Estimated by a model fitted to DFT

Within ML-r2SCAN+rVV10, an antifluorite Rh<sub>2</sub>P(111)/bct In(001) junction is found to have a work of separation W<sub>sep</sub> of 2.18 J m⁻².
Pm-3n Nb3Sn(100) on Fm-3m SrO(100) was studied in ML-r2SCAN+rVV10 (remark: this method failed a lab check: work of separation), where its work of separation W<sub>sep</sub> equals 1.61 J m⁻².
a cubic MgSe(100)/tetragonal BiOI(001) junction was studied in ML-r2SCAN+rVV10, where its work of separation W<sub>sep</sub> equals 0.36 J m⁻².
a rhombohedral KYS<sub>2</sub>(10-11)/trigonal SrZn<sub>2</sub>As<sub>2</sub>(0001) junction was studied in ML-r2SCAN+rVV10, where its work of separation W<sub>sep</sub> equals 0.55 J m⁻².